Please note that all values here are machine-learned estimates of the indicated method's results, not actual calculations or measurements. Some random noise has been added.

The ML-predicted DFT-HSE06 value of the incremental interstitial binding energy for the Zr_i defect trapped by a cluster of three S substituted next to a vacancy in diamond-cubic Ge (Fd-3m, no. 227) (remark: all defects neutral) is about 2.5 eV.
Method: ML-predicted DFT-HSE06; property: binding energy E$_{b}$ (energy released on pairing) for neutral defects; structure: the nickel–copper complex ($\mathrm{Ni_{i}}$–$\mathrm{Cu_{i}}$) in diamond cubic silicon (Fd-3m); value: about 0.5 eV.
What does ML-predicted DFT-HSE06 give for the total vacancy-dopant binding energy of the vacancy-dopant cluster Zn2PV in α-germanium (remark: all defects neutral)? 3.2 eV.
ML-predicted DFT-HSE06 puts the binding energy (positive if they attract) (between neutral defects) for Sb on Ge's site next to interstitial Ti in diamond-cubic Ge (Fd-3m) at about 0.44 eV.
Note that the ML-predicted DFT-HSE06 total cluster binding energy for a cluster of one In and two Se substituted next to a vacancy in diamond cubic Si (Fd-3m) (remark: all defects neutral) is 7.2 eV.
Method: ML-predicted DFT-HSE06; property: pairing energy (positive means attraction) for neutral pair from neutral constituents; structure: Br on Si's site next to O on Si's site in zinc-blende SiGe (F-43m, an ordered alloy); value: about 1.87 eV.
Note on W on Ge's site next to interstitial Cl in diamond-cubic Ge (Fd-3m): E_bind for neutral pair from neutral constituents (energy cost of separating the pair) with ML-predicted DFT-HSE06 is 1.6 eV.
Note that the ML-predicted DFT-HSE06 pair binding energy (energy released on pairing) for neutral defects for Sn on Si's site next to Sr on Ge's site in zinc-blende SiGe (F-43m, an ordered alloy) is 0.67 eV.
